Neural-network predictions for known or invented materials (not simulated directly)

At the ML-r2SCAN+rVV10 level, Ge62Si11Se27 glass (remark: a learned potential made the glass) shows a formation energy per atom of 0.0 eV/atom.
According to ML-r2SCAN+rVV10, amorphous Nb51Ti23Bi15Zr11 oxide (remark: a learned potential made the glass) has a formation energy per atom of -2.9 eV/atom.
According to ML-r2SCAN+rVV10, (SiO2)0.919(Ga2O3)0.081 glass (remark: a learned potential made the glass) has a formation energy per atom of -2.8 eV/atom.
According to ML-r2SCAN+rVV10, amorphous Hf72Ta19N9 oxynitride with 50% N (remark: a learned potential made the glass) has a formation energy per atom of -2.5 eV/atom.
At the ML-r2SCAN+rVV10 level, glassy SnO$_{2}$-doped ZnO (13 mol% SnO$_{2}$) (remark: a learned potential made the glass) shows a formation energy per atom of -1.6 eV/atom.
At the ML-r2SCAN+rVV10 level, Ge10As33Te57 glass (remark: a learned potential made the glass) shows a formation energy per atom of 0.1 eV/atom.
According to ML-r2SCAN+rVV10, amorphous La55W25Y20 oxide (remark: a learned potential made the glass) has a formation energy per atom of -3.4 eV/atom.
According to ML-r2SCAN+rVV10, Si0.79Sr0.14Ba0.07O0.311N0.986 glass (remark: a learned potential made the glass) has a formation energy per atom of -1.6 eV/atom.
According to ML-r2SCAN+rVV10, amorphous N oxynitride with 50% N (remark: a learned potential made the glass) has a formation energy per atom of -0.7 eV/atom.
According to ML-r2SCAN+rVV10, amorphous Ti60Mg26Al14 oxide (remark: a learned potential made the glass) has a formation energy per atom of -3.2 eV/atom.
At the ML-r2SCAN+rVV10 level, W25Sb6Te60Se9 glass (remark: a learned potential made the glass) shows a formation energy per atom of -0.1 eV/atom.
At the ML-r2SCAN+rVV10 level, (SiO2)0.522(B2O3)0.161(CaO)0.236(Lu2O3)0.081 glass (remark: a learned potential made the glass) shows a formation energy per atom of -3.1 eV/atom.
According to ML-r2SCAN+rVV10, glassy Al81C19 (ρ = 2.537 g/cm³) (remark: a learned potential made the glass) has a formation energy per atom of 0.2 eV/atom.
According to ML-DFT-r2SCAN, glassy Ni51Zr42Si7 (remark: a learned potential made the glass) has a formation energy per atom of -0.4 eV/atom.
According to ML-r2SCAN+rVV10, (Al2O3)0.87(Li2O)0.13 glass (remark: a learned potential made the glass) has a formation energy per atom of -3.2 eV/atom.
At the ML-r2SCAN+rVV10 level, (GeO2)0.54(ZrO2)0.31(La2O3)0.149 glass (remark: a learned potential made the glass) shows a formation energy per atom of -2.8 eV/atom.
At the ML-r2SCAN+rVV10 level, Nb14Si20N19H47 glass (ρ = 2.007 g/cm³) (remark: a learned potential made the glass) shows a formation energy per atom of -0.4 eV/atom.
According to ML-r2SCAN+rVV10, (B2O3)0.492(Al2O3)0.203(ZrO2)0.305 glass (remark: a learned potential made the glass) has a formation energy per atom of -2.9 eV/atom.
At the ML-r2SCAN+rVV10 level, Ag15As35S50 glass (remark: a learned potential made the glass) shows a formation energy per atom of 0.0 eV/atom.
At the ML-r2SCAN+rVV10 level, (HfO2)0.6(ZrO2)0.32(TiO2)0.08 glass (remark: a learned potential made the glass) shows a formation energy per atom of -3.7 eV/atom.
At the ML-r2SCAN+rVV10 level, (Al2O3)0.316(HfO2)0.447(SrO)0.237 glass (remark: a learned potential made the glass) shows a formation energy per atom of -3.5 eV/atom.
At the ML-r2SCAN+rVV10 level, (SnO2)0.542(In2O3)0.13(SiO2)0.226(HfO2)0.102 glass (remark: a learned potential made the glass) shows a formation energy per atom of -2.2 eV/atom.
At the ML-r2SCAN+rVV10 level, amorphous Y43Si36Hf21 oxide (remark: a learned potential made the glass) shows a formation energy per atom of -3.5 eV/atom.
At the ML-r2SCAN+rVV10 level, Ge47Si6Se47 glass (remark: a learned potential made the glass) shows a formation energy per atom of -0.1 eV/atom.
According to ML-r2SCAN+rVV10, Ga16Sb7S77 glass (remark: a learned potential made the glass) has a formation energy per atom of -0.2 eV/atom.
At the ML-r2SCAN+rVV10 level, amorphous W92Na8 oxide (remark: a learned potential made the glass) shows a formation energy per atom of -2.2 eV/atom.
At the ML-r2SCAN+rVV10 level, amorphous La44Al34Hf15Si7 oxide (remark: a learned potential made the glass) shows a formation energy per atom of -3.6 eV/atom.
At the ML-r2SCAN+rVV10 level, amorphous Si55Al30B15 oxynitride with 14% N (remark: a learned potential made the glass) shows a formation energy per atom of -2.6 eV/atom.
At the ML-r2SCAN+rVV10 level, amorphous Ge60As6Te26Se8 (remark: a learned potential made the glass) shows a formation energy per atom of 0.1 eV/atom.
According to ML-r2SCAN+rVV10, Ge18Sb8Te52Se22 glass (remark: a learned potential made the glass) has a formation energy per atom of 0.0 eV/atom.
According to ML-r2SCAN+rVV10, (HfO2)0.742(La2O3)0.189(Nb2O5)0.069 glass (remark: a learned potential made the glass) has a formation energy per atom of -3.7 eV/atom.
At the ML-r2SCAN+rVV10 level, amorphous La33S10Se57 (remark: a learned potential made the glass) shows a formation energy per atom of -1.7 eV/atom.